Learned estimates of DFT results (not simulated directly):

formula & symmetry & system & theory & remark & result \\
\hline
MnFeSbO6 & P42nm & - & ML-r²SCAN+U & - & effective mass (holes) 2.0 m_0 \\
CuPd(110)/Al-terminated Nb$_{2}$AlC(0001) (211 MAX structure) interface & - & - & ML-r²SCAN+rVV10 & this method failed a lab check & work of separation W$_{sep}$ 4.1 J m-2 \\
amorphous 37.1La$_{2}$O$_{3}$·60.1SiO$_{2}$·2.8Y$_{2}$O$_{3}$ & - & - & ML-r2SCAN & a learned potential made the glass & estimated band gap (tail states included) 4.5 eV \\
KSb(PO$_{4}$)$_{2}$ & R$\bar{3}$, No. 148 & K–Sb antisite pair, charge: 0 & ML-r2SCAN & - & formation energy of a close antisite pair 6.9 eV \\
a-ZrO$_{2}$ with an Al$_{3}$Ba metal gate & - & - & ML-r2SCAN & a learned potential made the glass & unrelaxed W$_{ad}$ 1.8 J m-2 \\
Ta$_{3}$SiGe$_{3}$IrO$_{14}$ & P4/mmm, No. 123 & - & ML-r2SCAN & without LO-TO splitting & top zone-centre optical mode 932 cm⁻¹ \\
Mg$_{3}$TiNi$_{4}$ & P4/mmm, No. 123 & - & ML-r2SCAN & - & plasma energy ħω_p 4.3 eV \\
amorphous Co$_{81}$Nb$_{5}$P$_{12}$C$_{2}$ & - & - & ML-r2SCAN & a learned potential made the glass; the modulus is about 15% above a fully relaxed glass's & Young's modulus E 161 GPa \\